Properties predicted by machine learning for real and hypothetical materials.

BaGeP$_2$O$_8$ [No. 12] by ML-G0W0 with spin-orbit coupling → predicted VBM–CBM gap 8.08 eV
BiAlCdTe [No. 29] by ML-evGW0 → predicted VBM–CBM gap 1.16 eV
Zr$_4$Pd$_3$S$_8$ [No. 8] by ML-HSE → predicted VBM–CBM gap 0.89 eV
MnV4O5 [C2/m] by ML-HSE → predicted VBM–CBM gap 2.69 eV
GaZn$_3$NdBaO$_7$ [No. 186] by ML-HSE (remark: 4f levels left out) → predicted VBM–CBM gap 3.97 eV
monoclinic Co2Ge2NbV [No. 6] by ML-HSE → predicted VBM–CBM gap 1.34 eV
OsCaCs$_2$Br$_7$F [No. 107] by ML-HSE → predicted VBM–CBM gap 1.65 eV
C14H16O2Pd [C2221] by ML-HSE → predicted VBM–CBM gap 3.84 eV
RbNa$_4$F$_5$ [No. 71] by ML-HSE → predicted VBM–CBM gap 8.08 eV
ZrYTe$_2$ [No. 166] by ML-HSE → predicted VBM–CBM gap 0.00 eV
CoSeBr [No. 139] by ML-HSE → predicted VBM–CBM gap 1.28 eV
ZnLuCsF$_6$ [No. 62] by ML-PBE0 → predicted VBM–CBM gap 8.15 eV
Na$_2$ZnN$_4$H$_8$ [No. 2] by ML-HSE → predicted VBM–CBM gap 3.54 eV
VMg$_2$N$_3$ [No. 36] by ML-HSE06+D3 → predicted VBM–CBM gap 3.05 eV
Zn$_3$Cs$_2$Se$_4$ [No. 15] by an ML model of an optimally tuned hybrid with spin-orbit coupling → predicted VBM–CBM gap 3.61 eV
Os$_2$Ni$_{37}$O$_{40}$ [No. 1] by ML-HSE → predicted VBM–CBM gap 1.87 eV
GeAg2As [R3m] by ML-HSE → predicted VBM–CBM gap 0.00 eV
BiK$_2$F$_5$ [No. 62] by ML-HSE → predicted VBM–CBM gap 6.19 eV
C$_{13}$H$_{14}$BrNO$_3$ [No. 5] by ML-HSE → predicted VBM–CBM gap 4.42 eV
Al$_2$CaP$_2$Te [No. 160] by ML-HSE → predicted VBM–CBM gap 1.09 eV
LiMnBa$_2$Te$_5$ [No. 36] by ML-HSE → predicted VBM–CBM gap 0.00 eV
Cr$_2$Sn$_3$O$_{22}$V$_4$ [No. 2] by ML-HSE → predicted VBM–CBM gap 3.63 eV
CuP$_4$O$_{11}$ [No. 2] by ML-HSE → predicted VBM–CBM gap 4.55 eV
SnRb$_2$Br$_3$Cl [No. 71] by ML-HSE → predicted VBM–CBM gap 1.54 eV